Rough figures, taken from calculations and perturbed at random

1. baddeleyite-type HfO2, titanium dopant on a hafnium site complexed with an aluminum dopant on a hafnium site: approximate hybrid DFT (HSE06) pair binding energy for EF at midgap (positive if bound) -0.19 eV
2. ordered Hf0.5Zr0.5O2 in Pc, yttrium dopant on a zirconium site complexed with a tungsten dopant on a hafnium site, an ordered alloy: approximate hybrid DFT (HSE06) (remark: some electrons of W_Hf–Y_Zr(-7) may be the host's own; W_Hf–Y_Zr(-7) may not be converged; some electrons of W_Hf(-6) may be the host's own; W_Hf(-6) may not be converged; the host may rearrange around W_Hf(-6)) pair binding energy for W(Hf)′′′′′′ + Y(Zr)′ -> (W(Hf)-Y(Zr))′′′′′′′ (positive if bound) -0.47 eV
3. beta-Si3N4, silicon-on-nitrogen antisite complexed with a silicon-on-nitrogen antisite: approximate hybrid DFT (HSE06) pair binding energy for Si(N)′ + Si(N)′ -> (Si(N)-Si(N))′′ (positive if bound) 0.48 eV
4. α-quartz SiO2, tin dopant on a silicon site complexed with a nitrogen dopant on an oxygen site: approximate hybrid DFT (HSE06) pair binding energy for N(O)^• + Sn(Si)^× -> (N(O)-Sn(Si))^• (positive if bound) 0.38 eV